ML-r²SCAN+rVV10 with HSE06 band edges predicts that a film of tetragonal platinum(II) sulfide (101) on tetragonal AlInP2(001) [zincblende (100)] has a valence band lineup (PtS measured from AlInP2) of 0.25 eV.
ML-r²SCAN+rVV10 with HSE06 band edges gives Pa-3 SrN2O6(100) on F-43m AlAs(100) a valence band lineup (SrN2O6 measured from AlAs) of -4.45 eV.
ML-r²SCAN+rVV10 with HSE06 band edges gives a film of cubic copper niobium sulfide (110) on cubic aluminum arsenide (110) a valence band lineup (Cu3NbS4 measured from AlAs) of -0.52 eV.
ML-r²SCAN+rVV10 with HSE06 band edges gives a film of chalcopyrite silver indium telluride (110) on orthorhombic molybdenum trioxide (100) a valence band lineup (AgInTe2 measured from MoO3) of 2.95 eV.
ML-r²SCAN+rVV10 with HSE06 band edges predicts that a film of cubic sodium chloride (100) on rhombohedral AgScO2(0001) has a valence band lineup (NaCl measured from AgScO2) of -3.15 eV.
ML-r²SCAN+rVV10 with HSE06 band edges predicts that a film of 2H-AgAlO2(10-10) on tetragonal lead chlorofluoride (001), coincidence cell 2 has a valence band lineup (AgAlO2 measured from PbClF) of 1.48 eV.
ML-r²SCAN+rVV10 with HSE06 band edges predicts that a film of pyrite-type platinum diarsenide (110) on cubic barium stannate (110) has a valence band lineup (PtAs2 measured from BaSnO3) of 2.42 eV.
ML-r²SCAN+rVV10 with HSE06 band edges gives a film of rhombohedral molybdenum disulfide (0001) on rhombohedral barium hexafluorostannate (01-12) a valence band lineup (MoS2 measured from BaSnF6) of 5.26 eV.
ML-r²SCAN+rVV10 with HSE06 band edges gives I41/amd BaCu2O2(100) on Fd-3m CoCr2O4(111), fit 2 a valence band lineup (BaCu2O2 measured from CoCr2O4) of 0.81 eV.
ML-r²SCAN+rVV10 with HSE06 band edges gives a film of cubic xenon(110) on tin selenide (100) [Pnma] a valence band lineup (Xe measured from SnSe) of -3.43 eV.
ML-r²SCAN+rVV10 with HSE06 band edges gives a film of α-Ge3N4(10-10) on cubic thallium bromide (110) a valence band lineup (Ge3N4 measured from TlBr) of -0.31 eV.
ML-r²SCAN+rVV10 with HSE06 band edges predicts that a film of cubic sodium chloride (110) on cubic silicon(110), coincidence cell 4 has a valence band lineup (NaCl measured from Si) of -4.29 eV.
ML-r²SCAN+rVV10 with HSE06 band edges gives a film of cubic barium sulfide (100) on monoclinic HZO(001) [ferroelectric hafnia (100)] a valence band lineup (BaS measured from HfZrO4) of 2.03 eV.
ML-r²SCAN+rVV10 with HSE06 band edges predicts that a film of cubic indium arsenide (110) on tetragonal Ca3BN3(100) has a valence band lineup (InAs measured from Ca3BN3) of -0.34 eV.
ML-r²SCAN+rVV10 with HSE06 band edges predicts that a film of rock-salt nickel oxide (100) on trigonal silicon nitride (10-10) has a valence band lineup (NiO measured from Si3N4) of -0.44 eV.
ML-r²SCAN+rVV10 with HSE06 band edges predicts that a film of orthorhombic Ba2ZnSb2(110) on rhombohedral alumina(0001) has a valence band lineup (Ba2ZnSb2 measured from Al2O3) of 4.72 eV.